These calculated values have been blurred a little, so none is exact

When one O atom in place of a host N atom in the first coordination shell of an interstitial H atom in c-BN is calculated with approximate HSE06, the complex binding energy with E_F at mid-gap is 0.48 eV. We ran approximate HSE06 on a complex of the B_Si substitutional defect and a vacancy on the Si sublattice at nearest-neighbour separation in zinc-blende SiGe (an ordered alloy) (remark: B_Si–v_Si can rearrange into a lower defect; B_Si(-1) can rearrange into a lower defect) and found that its reaction energy gain for B_Si(-1) + v_Si(+1) → B_Si–v_Si(0) is 0.66 eV. We ran approximate HSE06 on a single N atom replacing O adjacent to Sr substituting for Hf in HfZrO4 (Pc) (an ordered alloy) and found that its binding energy (positive if they attract) (between neutral defects) is 1.93 eV. When Be at a site normally held by Ga adjacent to As substituting for N in hexagonal GaN is calculated with approximate HSE06 (remark: As_N–Be_Ga can rearrange into a lower defect), the fixed-charge binding energy (q = -1) is 0.93 eV.